Estimates, from a fitted model

# ML-estimated resistivity [μΩ cm]
CHfMgMn 85
Ba$_2$Ge$_5$SiSr$_2$Zn$_4$ 114
CCd$_2$Ti$_2$Tm 80
Ho$_{0.51}$Au$_{0.49}$ 40.1
CaNiSi$_3$ 27.7
Bi$_2$Cu$_4$O 88
FeMnSb (P4/nmm, #129) 303
Co$_3$FeO 58
Ba$_2$Mo$_3$O$_9$ 33.4
RbCa2 25.9
TmMg$_{0.05}$Pt$_{0.95}$ (Pnma, #62) 40.0
CeCo2Sb2 115
Ni$_2$Sn$_2$Zr (P4/nmm, #129) 38.1
Hf0.2Nb0.8C0.967 51
Cu$_4$Sb$_{12}$Sr 142
LuS2Sn (Fm-3m) 33.0
Ba$_3$NaSe 139
Gd$_{0.11}$Nb$_{0.89}$B 33.4
Zr2BaS 81
CoLi$_2$Sn 38.5
Pd$_2$Si$_2$Sm 28.9
Ca$_3$Rh$_4$Si$_{13}$ 137
CTeZr$_2$ 39.9
ZrPS 117